1. AlBiO3 (space group R3c), Bi-site C (CBi): an ML model of the study of a defect (r2SCAN, against HSE06's band edges) (remark: further charges may be stable) defect formation energy for a midgap Fermi level, minimized over the allowed atomic chemical potentials 3.81 eV
2. Ni3TeSe13 (space group I4/m): ML-r2SCAN+rVV10 unscreened plasma frequency 2.23 eV
3. amorphous Co44Zr44Fe12: ML-r2SCAN (remark: a learned potential made the glass) ρ 7.58 g/cm3
4. PbNaAt3 (space group Imm2): ML-r2SCAN+rVV10 CBM effective mass 0.29 mₑ
5. junction between KNbO3 and Ca0.5Sr0.5HfO3, strained to LaScO3 (001): an ML model of a dielectric-dependent hybrid with spin–orbit coupling (remark: this method failed a lab check) band offset CBM(Sr0.5Ca0.5HfO3) − CBM(KNbO3) 3.09 eV
6. CaNiIn2 (space group Cmcm), (010) surface: ML-r2SCAN work function φ 2.77 eV
7. amorphous Te76In24: ML-r2SCAN+rVV10 (remark: a learned potential made the glass) elastic modulus 22.5 GPa
8. amorphous TiO2-La2O3-GeO2 (molar ratio 78.2:11.7:10.1): ML-r2SCAN+rVV10 (remark: a learned potential made the glass) elastic modulus 106 GPa
9. GaZrRh2 (space group I4/mmm): ML-r2SCAN shear elastic modulus 77 GPa
10. TiScBaAsSe3 (100) (space group Pnma): ML-RPBE ΔE_ads(OH) at the RPBE level -0.22 eV
11. calcium pyroborate (space group P-1): ML-r2SCAN estimated band gap 5.40 eV
12. RbBS3 (space group P21/c): ML-r2SCAN+rVV10 bulk modulus B 21.0 GPa